Predictions of a model fitted to DFT for known or invented materials (not calculations):

cubic barium zinc molybdenum oxide (Ba2ZnMoO6) in Fm-3m was studied in ML-r2SCAN+U, where its high-frequency dielectric constant equals 4.99.

Within ML-HSE06, on the structure from r2SCANh, Lu4ThZn2PbO11 in P-1 is found to have a HSE06 electronic dielectric constant of 4.17.

rhombohedral GaCdSbS in R3m was studied in ML-r2SCAN and r2SCAN+rVV10, where its high-frequency dielectric constant equals 9.3.

rhombohedral SnSr4SO9 in R-3 was studied in ML-r2SCAN, where its high-frequency dielectric constant equals 3.44.

RbKCrO4 in P21/c was studied in ML-r2SCAN, where its high-frequency dielectric constant equals 2.67.

Within ML-r2SCAN, monoclinic Au3NbLu3Rb3S6O31 in C2/c is found to have a high-frequency dielectric constant of 3.03.

Within ML-HSE06, Sr4ScAlGa2O10 in Amm2 is found to have a high-frequency dielectric constant of 3.42.

monoclinic bismuth copper oxide (Bi3CuO6) in P2_1 was studied in ML-r2SCAN+U and HSE06, where its high-frequency dielectric constant equals 6.61.